Surrogate-model predictions

| Compound | Functional | Interface separation energy [J/m^2] |
|---|---|---|
| B(01-12) (R-3m) on a SiO2(110) (I-42d) substrate | ML-r²SCAN+rVV10 | 3.35 |
| LiF(100) (Fm-3m) on a Ca4As2O(001) (I4/mmm) substrate | ML-r²SCAN+rVV10 | 0.44 |